formula  symmetry  theory  estimated band gap [eV]
W₂Rb₂O₇  Imma, #74  ML-HSE06  3.83
MgInAsTe  R3m  ML-DD-RSH-CAM with spin-orbit coupling  1.25
ScCsSbAsS₇  Fmmm, #69  ML-HSE06  1.59
Sn2SrPO6  P21/c  ML-HSE06  3.04
In2ThSe3  P21/m  ML-HSE06  1.19
RhKRb₂F₆  P4/nnc, #126  ML-HSE06  4.47
Mo₂Nb₄LaCsO₁₈  Pmc2₁, #26  ML-HSE06  3.39
TiZrCSb  P-6m2, #187  ML-HSE06  0.00
V4Sb3Te4P  C2/m  ML-HSE06  0.00
CdY₂Se₄  Fd-3m, #227  ML-HSE06  1.39
In₂Zn₃PtPd  P6₃/mmc, #194  ML-HSE06  0.00
CaH₄P₂O₈  P-1, #2  ML-HSE06  7.70
MgB₂C₂  Pbcm, #57  ML-HSE06  1.73
Cu2GeSeS2  Imm2  ML-HSE06  0.79
AgInW2O8  C2/c  ML-HSE06  3.34
ZrNiSe₂  P2/m, #10  ML-HSE06  0.00
BiNa₂CsCl₆  R3, #146  ML-HSE06  5.07
Cs₃As₂Cl₉  P-3m1, #164  ML-HSE06  3.09
La3Ta2Sn4Pt10  C2/m  ML-HSE06  0.00
Al2Te2S  Cc  ML-HSE06  2.76
RbIr3SeS3O  C2  ML-HSE06  1.97
Ra₂SO₅  Pnma, #62  ML-HSE06  5.55
Ba₃HSi₅B₇O₂₄  P1, #1  ML-HSE06  7.30
Rb2CaH4  I4/mmm  ML-HSE06  4.49